Properties predicted by machine learning (not calculations).

Calculations on H13C21N3O6 (space group P-1) with ML-r2SCAN+rVV10 yield a bulk modulus B of 15.2 GPa. Calculations on CaSi2 deposited on ZnTe (110) with ML-r2SCAN yield an interfacial energy γ of -0.63 J m-2. Calculations on Hf2NbO6 (space group P21/c) with ML-r2SCAN yield a static dielectric constant κ of 24.3. With ML-r2SCAN+rVV10, we obtain for sodium metaphosphate (space group P-1) an estimated band gap of 6.07 eV. Calculations on PtSn2 deposited on AlAs (001) with ML-r2SCAN yield an interfacial energy γ of 0.79 J m-2. Calculations on amorphous GeSbSe (atomic ratio Ge:Sb:Se = 8:29:63) with ML-r2SCAN+rVV10 (remark: a learned potential made the glass) yield a ρ of 4.92 g/cm3. With ML-RPBE, we obtain for a (001) slab of Fe6Ge2B (space group Pnma) an OH adsorption energy using the revised PBE functional of Hammer, Hansen and Nørskov of -0.34 eV. With ML-HSE06, we obtain for a Nb dopant on a Zr site in zirconium tin sulfide ZrSnS3 (space group Pnma) (remark: further charges may be stable) a (0/1-) level relative to the valence band maximum of 1.21 eV. Calculations on MgBe3Ir4S8Cl8 (space group Cc) (temperature: 300) with ML-r2SCAN yield an average lattice thermal conductivity κ_L at 300 K without isotope scattering (Boltzmann transport equation, r2SCAN) of 2.86 W/m·K. Calculations on amorphous Nb–Y–La–O–N (14 at.% Nb, 12.2 at.% Y, 9.7 at.% La, 57.1 at.% O and 7.1 at.% N) with ML-r2SCAN+rVV10 (remark: a learned potential made the glass) yield a ρ of 5.47 g/cm3. Calculations on Pd(111) on Ta-ended TaN(10−11) (tungsten carbide structure) with ML-r2SCAN+rVV10 (remark: this method failed a lab check) yield a separation work of 4.99 J m-2. With an ML model of a dielectric-dependent hybrid + SOC, we obtain for the PbHfO3/Ba0.5Sr0.5HfO3 heterojunction, pseudomorphic on Sr0.5Pb0.5SnO3(001) (remark: this method failed a lab check) a CBM of Ba0.5Sr0.5HfO3 relative to PbHfO3 of 1.41 eV. With ML-r2SCAN+rVV10, we obtain for amorphous GaTeSe (atomic ratio Ga:Te:Se = 11:58:31) (remark: a learned potential made the glass) an energy of formation from the elements of -0.05 eV per atom. With ML-r2SCAN, we obtain for intermetallic Co2Be2Al (space group I4/mmm) a bulk modulus B of 177 GPa. Calculations on Cs2Sr3GeSb4 (space group Ibam) with ML-r2SCAN yield an estimated band gap of 0.65 eV. With ML-r2SCAN, we obtain for the Cr–Zr antisite pair in zirconium chromium oxide ZrCr2O (space group Cmmm) (charge: 0) a formation energy of a pair of neighbouring anti-site defects of 2.25 eV. Calculations on the magnesium manganese scandium selenide Mg2Mn3ScSe8 (space group C2/m) with ML-r2SCAN yield a plasma frequency ω_p of 1.55 eV. With ML-r2SCAN+rVV10, we obtain for tetragonal HgCdTe2 (001) [zincblende (100)]/orthorhombic BeSiN2 (010) (remark: this method failed a lab check) an ideal work of separation (W_sep) of 0.48 J m-2. With ML-r2SCAN, we obtain for a (100) slab of intermetallic MoIr5In3 (space group P42/mcm) a specific surface energy of 1.58 J m-2. Calculations on TiZn3 deposited on ZnO (000-1) with ML-r2SCAN yield an interfacial energy γ of -1.02 J m-2. Calculations on the In0.25Ga0.75Sb/In0.25Ga0.75As0.3125Sb0.6875 heterojunction, pseudomorphic on GaSb(001) with ML-HSE06 + SOC (remark: this method failed a lab check) yield a VBM of In0.25Ga0.75Sb relative to In0.25Ga0.75As0.3125Sb0.6875 of 0.18 eV. With ML-r2SCAN with HSE06 band edges, we obtain for TaSn2 deposited on InGaAs2 (001) (remark: this method failed a lab check) a φ_Bn of 0.02 eV. With ML-r2SCAN+rVV10, we obtain for intermetallic CsEuBi (space group P4/nmm) a hole mass of 33 m₀. Calculations on DyCr(CN)6 (space group P63/mmc) with ML-r2SCAN yield an average electron effective mass of 1.90 m₀.